Compound & Space group & Method & Wavelength (dip in reflectance) [nm] \\
\hline
Y4CGaS2 & P2/m, no. 10 & ML-r2SCAN & 476 \\
InTiSr & P4/nmm, no. 129 & ML-r2SCAN & 478 \\
LaRhCuGa & F-43m, no. 216 & ML-r2SCAN & 571 \\
Zr5Rh4Cu & P4/mmm, no. 123 & ML-r2SCAN & 453 \\
Hf2ZrCuN & P4/mmm, no. 123 & ML-r2SCAN & 610 \\
Y4RuTeS2 & P2/m, no. 10 & ML-r2SCAN & 620 \\
Y3PPt2 & P4/mmm, no. 123 & ML-r2SCAN & 488 \\
Zr3BN2 & Immm & ML-r2SCAN & 552 \\
TaNi5Al2 & P4/mmm, no. 123 & ML-r2SCAN & 571 \\
CaPdZn2Ga4 & R-3m & ML-r2SCAN & 488 \\
Sc3Pd2RhIn3 & P-62m & ML-r2SCAN & 466 \\
Sc2RhAl3 & Pmm2 & ML-r2SCAN & 440 \\
HfTe & R-3m, no. 166 & ML-r2SCAN & 561 \\
Ca5Cu2Si2Ag & Fmmm, no. 69 & ML-r2SCAN & 471 \\
Mn3Ni12Si & P4/mmm & ML-r2SCAN & 635 \\
Ag2AuGeS4 & I-42m, no. 121 & ML-r2SCAN & 590 \\
LaNiGa & Pnma, no. 62 & ML-r2SCAN & 576 \\
TiMo2ZnN2 & P6_3/mmc, no. 194 & ML-r2SCAN & 544 \\
Zr4Mn5Al15NiRh3 & Pm, no. 6 & ML-r2SCAN & 472 \\
YCr6Ge6 & Amm2, no. 38 & ML-r2SCAN & 484 \\
Pt2Na2AsP & P4mm, no. 99 & ML-r2SCAN & 491 \\
BaAu2ZrBi & I-4m2, no. 119 & ML-r2SCAN+rVV10 & 503 \\
Ca2Y6NiPt4W3 & Imm2, no. 44 & ML-r2SCAN & 470 \\
Y2PtGa4Ge2 & I4/mmm, no. 139 & ML-r2SCAN & 509 \\
La4Pd2Ag5 & P2/m, no. 10 & ML-r2SCAN & 439 \\
Y3NS2 & Immm, no. 71 & ML-r2SCAN & 447 \\
Sc8PtGe3Au4 & R-3m, no. 166 & ML-r2SCAN+rVV10 & 536 \\
CaMnFe4 & F-43m, no. 216 & ML-r2SCAN & 459 \\
SrCo2Al2 & I4/mmm, no. 139 & ML-r2SCAN & 478 \\
MnNb6Al6Pt & P-62m & ML-r2SCAN & 458 \\
Zn4PdIn2 & Cmmm, no. 65 & ML-r2SCAN & 587 \\
Li3Ni4Ge4 & Immm, no. 71 & ML-r2SCAN & 425 \\